Surrogate-model predictions

Q: What does ML-estimated r2SCAN+rVV10 give for a V(100)/NdPO<sub>4</sub>(001) stack (remark: this method failed a lab check: work of separation)?
A: The work of separation (WoS) is 2.01 J/m2.

Task: estimate the ML-estimated r2SCAN+rVV10 result for a NbGa<sub>3</sub>(001)/Au(111) stack.
Answer: work of separation (WoS) 2.52 J/m2

Task: estimate the ML-estimated r2SCAN+rVV10 result for a Fe<sub>3</sub>Al(110)/VB(010) stack.
Answer: work of separation (WoS) 5.46 J/m2

Q: What does ML-estimated r2SCAN+rVV10 give for P213 PdGa(110) on Pm-3m CsPbF3(100) (remark: this method failed a lab check: work of separation)?
A: The work of separation (WoS) is 0.64 J/m2.

Q: What does ML-estimated r2SCAN+rVV10 give for a Mg(0001) coating on polar orthorhombic hafnia-structured HfO<sub>2</sub>(210) (remark: this method failed a lab check: a work of adhesion's change between two substrates)?
A: The interfacial cleavage energy is 1.15 J/m2.

Q: What does ML-estimated r2SCAN+rVV10 give for a MoSi<sub>2</sub>(101)/LiO(0001) stack (remark: this method failed a lab check: work of separation)?
A: The work of separation (WoS) is 1.14 J/m2.

Task: estimate the ML-estimated r2SCAN+rVV10 result for a Sr<sub>4</sub>As<sub>2</sub>O(001)/YN(100) stack.
Answer: work of separation (WoS) 0.64 J/m2

Task: estimate the ML-estimated r2SCAN+rVV10 result for a PbBrF(001)/AgLaOS(001) stack.
Answer: work of separation (WoS) 0.51 J/m2

Q: What does ML-estimated r2SCAN+rVV10 give for a SrCaSi(001)/SrSi<sub>6</sub>N<sub>8</sub>(010) stack?
A: The work of separation (WoS) is 1.77 J/m2.

Task: estimate the ML-estimated r2SCAN+rVV10 result for a LaCuOS(102)/NaLuS<sub>2</sub>(10-14) stack.
Answer: work of separation (WoS) 1.09 J/m2

Q: What does ML-estimated r2SCAN+rVV10 give for a Bi<sub>4</sub>Se<sub>3</sub>(0001)/Zr<sub>5</sub>Te<sub>4</sub>(100) stack?
A: The work of separation (WoS) is 0.49 J/m2.

Task: estimate the ML-estimated r2SCAN+rVV10 result for a Pt<sub>2</sub>Si(100)/InTe(111) stack.
Answer: work of separation (WoS) 2.04 J/m2

Task: estimate the ML-estimated r2SCAN+rVV10 result for an YB<sub>2</sub>(10-11)/SrO(100) stack (remark: this method failed a lab check: work of separation).
Answer: work of separation (WoS) 0.83 J/m2

Q: What does ML-estimated r2SCAN+rVV10 give for a V<sub>2</sub>GaC(0001)/NiB(110) stack?
A: The work of separation (WoS) is 4.69 J/m2.

Q: What does ML-estimated r2SCAN+rVV10 give for a LaMg(110)/AgCuS(110) stack (remark: this method failed a lab check: work of separation)?
A: The work of separation (WoS) is 2.18 J/m2.

Task: estimate the ML-estimated r2SCAN+rVV10 result for a Gd<sub>2</sub>BiO<sub>2</sub>(103)/SrS<sub>2</sub>(112) stack (remark: this method failed a lab check: work of separation).
Answer: work of separation (WoS) 1.25 J/m2

Task: estimate the ML-estimated r2SCAN+rVV10 result for a Rh(111) coating on C54-structured TiSi<sub>2</sub>(111) (remark: this method has passed no lab check, and failed one on pairs that react).
Answer: interfacial cleavage energy 4.55 J/m2

Q: What does ML-estimated r2SCAN+rVV10 give for Pm-3m ScPt3(100) on Immm Ti3B4(001)?
A: The work of separation (WoS) is 4.4 J/m2.

Q: What does ML-estimated r2SCAN+rVV10 give for a Fe(111)/Ti<sub>2</sub>AlN(0001) stack?
A: The work of separation (WoS) is 4.56 J/m2.

Q: What does ML-estimated r2SCAN+rVV10 give for a SrMnO<sub>3</sub>(110)/GaP(110) stack?
A: The work of separation (WoS) is 1.33 J/m2.

Q: What does ML-estimated r2SCAN+rVV10 give for a Sc<sub>2</sub>S<sub>3</sub>(001)/InGaAs<sub>2</sub>(100) [zincblende (110)] stack?
A: The work of separation (WoS) is 0.53 J/m2.

Q: What does ML-estimated r2SCAN+rVV10 give for a Co<sub>2</sub>Si(101)/BiI<sub>3</sub>(01-12) stack (remark: this method failed a lab check: work of separation)?
A: The work of separation (WoS) is 1.61 J/m2.

Task: estimate the ML-estimated r2SCAN+rVV10 result for Fm-3m Pt(100) on P-4m2 Si3Ge(110) [diamond structure (100)] (remark: this method failed a lab check: work of separation).
Answer: work of separation (WoS) 4.38 J/m2

Q: What does ML-estimated r2SCAN+rVV10 give for a tetragonal YSi<sub>2</sub>(001)/RuSi(110) stack (remark: this method failed a lab check: work of separation)?
A: The work of separation (WoS) is 2.93 J/m2.

Q: What does ML-estimated r2SCAN+rVV10 give for an YGa<sub>2</sub>(11-20)/rhombohedral GeTe(11-20) stack (remark: this method failed a lab check: work of separation)?
A: The work of separation (WoS) is 1.25 J/m2.

Task: estimate the ML-estimated r2SCAN+rVV10 result for a Ta(110) coating on Sr-ended SrMoO<sub>3</sub>(001) (remark: this method has passed no lab check, and failed one on pairs that react).
Answer: interfacial cleavage energy 1.74 J/m2

Task: estimate the ML-estimated r2SCAN+rVV10 result for a CoSi<sub>2</sub>(110)/InF<sub>3</sub>(01-12) stack (remark: this method failed a lab check: work of separation).
Answer: work of separation (WoS) 1.03 J/m2

Q: What does ML-estimated r2SCAN+rVV10 give for P63mc InN(10-10) on R-3 MnTiO3(01-12)?
A: The work of separation (WoS) is 1.41 J/m2.

Task: estimate the ML-estimated r2SCAN+rVV10 result for a Ga(001)/SrPd<sub>5</sub>(11-21) stack.
Answer: work of separation (WoS) 3.07 J/m2

Task: estimate the ML-estimated r2SCAN+rVV10 result for a Rh(100)/Sr<sub>2</sub>Ta<sub>2</sub>O<sub>7</sub>(010) stack (remark: this method failed a lab check: work of separation).
Answer: work of separation (WoS) 0.94 J/m2

Task: estimate the ML-estimated r2SCAN+rVV10 result for P4/mmm TiAl(001) on Pnnm CrB4(001).
Answer: work of separation (WoS) 5.37 J/m2

Task: estimate the ML-estimated r2SCAN+rVV10 result for a Zr<sub>5</sub>Si<sub>3</sub>(10-10)/Ta<sub>4</sub>AlC<sub>3</sub>(0001) stack.
Answer: work of separation (WoS) 4.47 J/m2